Compound	Method	Remark	Electron barrier from the first layer into the second [eV]
Ga₀.₄₃₇₅In₀.₅₆₂₅As/Zn₀.₃₇₅Cd₀.₁₈₇₅Mg₀.₄₃₇₅S₀.₆₈₇₅Se₀.₃₁₂₅ grown on InP(110)	ML-HSE06 with spin–orbit coupling	this method failed a lab check	0.54
AlAs₀.₅P₀.₃₇₅Sb₀.₁₂₅/In₀.₁₂₅Al₀.₂₅Ga₀.₆₂₅As₀.₃₁₂₅P₀.₆₈₇₅ grown on GaAs(001)	ML-HSE06 with spin–orbit coupling	this method failed a lab check	0.26
Ga₀.₈₇₅In₀.₁₂₅As/Mg₀.₄₃₇₅Zn₀.₅₆₂₅Se grown on InP(001)	ML-HSE06 with spin–orbit coupling	this method failed a lab check	0.64
MgS0.25Se0.6875Te0.0625/MgS0.25Se0.75 on InAs(110)	ML-HSE06 with spin–orbit coupling	this method failed a lab check	0.04
Al0.3125Ga0.6875P/AlAs0.5625Sb0.4375 on GaAs(001)	ML-HSE06 with spin–orbit coupling	this method failed a lab check	0.07
GaAs0.3125P0.6875/In0.5Ga0.5As on In0.375Al0.625As(001)	ML-HSE06 with spin–orbit coupling	this method failed a lab check	-0.44
In0.75Al0.1875Ga0.0625As/In0.6875Al0.3125As0.75Sb0.25 on InAs(001)	ML-HSE06 with spin–orbit coupling	this method failed a lab check	0.23
Ge₀.₃₁₂₅Si₀.₆₈₇₅/Ge₀.₃₄₃₇₅Si₀.₆₅₆₂₅ grown on Si₀.₈₇₅Ge₀.₁₂₅(001)	ML-HSE06 with spin–orbit coupling	this method failed a lab check	0.02
InAs/GaAs₀.₁₈₇₅P₀.₅Sb₀.₃₁₂₅ grown on GaSb(001)	ML-HSE06 with spin–orbit coupling	this method failed a lab check	0.51
CdTe/In0.125Al0.875As0.5625Sb0.4375 on CdTe(001)	ML-HSE06 with spin–orbit coupling	this method failed a lab check	-0.03
AlP₀.₁₂₅As₀.₈₇₅/Ga₀.₃₁₂₅In₀.₆₈₇₅P grown on Ge(110)	ML-HSE06 with spin–orbit coupling	this method failed a lab check	-0.07
Al₀.₉₃₇₅In₀.₀₆₂₅Sb/CdSe grown on In₀.₈₇₅Al₀.₁₂₅As(001)	ML-HSE06 with spin–orbit coupling	this method failed a lab check	-1.21
B/Al₀.₀₆₂₅Ga₀.₉₃₇₅P₀.₈₇₅Sb₀.₁₂₅ grown on In₀.₃₁₂₅Ga₀.₆₈₇₅P(110)	ML-HSE06 with spin–orbit coupling	this method failed a lab check	0.10
GaP/AlSb₀.₇₅As₀.₂₅ grown on GaAs(001)	ML-HSE06 with spin–orbit coupling	this method failed a lab check	-0.08
In₀.₃₁₂₅Ga₀.₆₈₇₅As₀.₁₂₅Sb₀.₈₇₅/AlSb₀.₅As₀.₅ grown on InAs(001)	ML-HSE06 with spin–orbit coupling	this method failed a lab check	0.35
In₀.₁₂₅Ga₀.₈₇₅As₀.₈₁₂₅P₀.₁₈₇₅/Ge grown on Si₀.₅₉₃₇₅Ge₀.₄₀₆₂₅(110)	ML-HSE06 with spin–orbit coupling	this method failed a lab check	-0.09
Al₀.₃₁₂₅Ga₀.₆₈₇₅As₀.₈₇₅Sb₀.₁₂₅/Ga₀.₆₂₅Al₀.₃₇₅As grown on InP(001)	ML-HSE06 with spin–orbit coupling	this method failed a lab check	0.07
CdS/Hg₀.₁₂₅Zn₀.₅₆₂₅Cd₀.₁₈₇₅Mg₀.₁₂₅Se grown on GaAs(001)	ML-HSE06 with spin–orbit coupling	this method failed a lab check	0.32
Si/Ge₀.₁₈₇₅Si₀.₈₁₂₅ grown on GaAs(001)	ML-HSE06 with spin–orbit coupling	this method failed a lab check	0.14
Al₀.₅In₀.₅P/Al₀.₆₈₇₅Ga₀.₃₁₂₅As₀.₄₃₇₅Sb₀.₅₆₂₅ grown on GaAs(001)	ML-HSE06 with spin–orbit coupling	this method failed a lab check	0.05
Ga₀.₈₇₅Al₀.₁₂₅As/GaAs grown on GaSb(001)	ML-HSE06 with spin–orbit coupling	this method failed a lab check	-0.07
In₀.₃₁₂₅Ga₀.₆₈₇₅As₀.₇₅Sb₀.₂₅/In₀.₂₅Al₀.₂₅Ga₀.₅As grown on In₀.₈₇₅Al₀.₁₂₅P(110)	ML-HSE06 with spin–orbit coupling	this method failed a lab check	0.11
In₀.₂₅Ga₀.₇₅As₀.₁₈₇₅P₀.₈₁₂₅/Al₀.₅₆₂₅Ga₀.₄₃₇₅As₀.₆₈₇₅P₀.₃₁₂₅ grown on InP(001)	ML-HSE06 with spin–orbit coupling	this method failed a lab check	0.11
Hg0.5625Mg0.4375S/Al0.75Ga0.25As0.9375Sb0.0625 on Al0.9375Ga0.0625P0.75Sb0.25(110)	ML-HSE06 with spin–orbit coupling	this method failed a lab check	0.95
AlP0.4375Sb0.5625/GaAs on InP(001)	ML-HSE06 with spin–orbit coupling	this method failed a lab check	-0.44
In₀.₁₈₇₅Al₀.₆₂₅Ga₀.₁₈₇₅As/In₀.₆₈₇₅Al₀.₃₁₂₅As₀.₁₂₅P₀.₈₇₅ grown on InP(001)	ML-HSE06 with spin–orbit coupling	this method failed a lab check	-0.09
Ge/In₀.₈₇₅Ga₀.₁₂₅As₀.₈₁₂₅P₀.₁₈₇₅ grown on Si(001)	ML-HSE06 with spin–orbit coupling	this method failed a lab check	-0.46
Al₀.₁₂₅Ga₀.₈₇₅As₀.₅P₀.₅/GaAs grown on GaP(001)	ML-HSE06 with spin–orbit coupling	this method failed a lab check	-0.03
In₀.₅₆₂₅Al₀.₄₃₇₅As₀.₆₂₅P₀.₃₇₅/AlSb₀.₃₇₅As₀.₆₂₅ grown on GaSb(001)	ML-HSE06 with spin–orbit coupling	this method failed a lab check	0.29
In0.5625Ga0.4375As/In0.6875Al0.25Ga0.0625P0.375Sb0.625 on AlSb(001)	ML-HSE06 with spin–orbit coupling	this method failed a lab check	0.74
In₀.₁₂₅Ga₀.₈₇₅P₀.₇₅Sb₀.₂₅/GaAs grown on In₀.₄₃₇₅Ga₀.₅₆₂₅P(001)	ML-HSE06 with spin–orbit coupling	this method failed a lab check	-0.31
Ga₀.₃₁₂₅Al₀.₆₈₇₅Sb/Al₀.₃₁₂₅Ga₀.₆₈₇₅As₀.₃₇₅Sb₀.₆₂₅ grown on GaSb(001)	ML-HSE06 with spin–orbit coupling	this method failed a lab check	-0.55